Estimates, from a fitted model

For each compound: ML-estimated total thermal conductivity [W m⁻¹ K⁻¹]; ML-estimated formation enthalpy [eV/atom]; ML-estimated bulk modulus [gigapascals]; ML-estimated volume per atom [Å³/atom]; ML-estimated melting point T_m [K]
SrTl3Ag4Sb3P2: 1.08 -0.19 49 25 876
Ge0.9025Si0.0475Se: 1.29 -0.28 33 24 815
ZnSnP0.7As1.3: 2.95 -0.27 65 24 1067
P2 CsV10S16: 2.11 -1.14 71 17.9 1552
I-42d Cu0.55Ag0.34K0.06InTe2: 1.28 -0.34 37 31 966
Fm-3m Zn2Si: 12.2 -0.05 77 17.3 982
Si3C9S22: 3.27 -0.04 8 26 429
ZnSnP0.3As1.7: 2.47 -0.25 63 25 1054
Be3Zn9Sn2Se16: 2.23 -0.77 52 23 1397
WS1.6O0.4: 41.0 -1.02 64 17.1 1585
Na2Nd2Ga2Se7: 0.89 -1.45 32 26 1158
I4/mmm SrAg2S2: 1.06 -1.04 57 22 1455
Na3LiHgP2: 1.71 -0.48 27 24 935
HfIrBi: 4.93 -0.77 160 21 1971
KSb5O8: 1.71 -1.57 30 17.9 962
Ni11Sb8: 22.3 -0.28 130 16.0 1290
Zr0.62Mn0.5Ir0.98Sb0.9: 4.16 -0.63 140 19.0 1669
MnAsS3: 2.80 -0.53 32 21 928
LiY0.41Lu0.59F4: 4.13 -4.04 90 11.8 1139
TbZnSb: 12.0 -0.82 68 23 1679
Cu3Si2Se6: 1.41 -0.42 56 21 1027
Ca0.92Sr0.08F2: 5.6 -4.24 80 13.7 1562
HoAsS: 4.15 -1.70 100 20 1916
P21/c Tl0.85Ag0.15AsS2: 0.61 -0.26 21 25 686